At the ML-r²SCAN+rVV10 level, Br5HgRbTl2 (I4/mcm) shows an electron band mass of 0.60 m_e.

At the ML-r²SCAN level, F7NbRa (P21/m) shows an electron band mass of 23.8 m_e.

According to ML-r²SCAN, FrGaHO10P3 (C2) has an electron band mass of 0.49 m_e.

According to ML-r²SCAN, BaSr2PbF8 (I4/mmm) has an electron band mass of 1.13 m_e.

At the ML-r²SCAN+rVV10 level, Ba2Si2H13N17F5 (P-1) shows an electron band mass of 13.1 m_e.

At the ML-r²SCAN level, AgAsF6Pd (P1) shows an electron band mass of 5.8 m_e.

At the ML-r²SCAN level, O21Rb2Si10 (P-1) shows an electron band mass of 0.54 m_e.

According to ML-r²SCAN+rVV10, C23H32F4 (P1) has an electron band mass of 8.3 m_e.